Rough figures, taken from calculations and perturbed at random

Calculations on a vacant O site beside an O vacancy in polar orthorhombic HfO2 with approximate HSE06 yield a fixed-charge binding energy for v_O(-1) + v_O(-1) → v_O–v_O(-2) of 0.31 eV.
With approximate HSE06, we obtain for Mg on the Si site next to substitutional Sc on the Si sublattice in 4H-SiC a transition level above valence band (0/-1) of 0.82 eV.